CdBeO2 in P3121, #152, (11-21) surface plane | ML-r2SCAN | γ_surf 1.19 J/m^2
GeFe2 in P63/mmc, (10-11) surface | ML-r2SCAN | γ_surf 1.38 J/m^2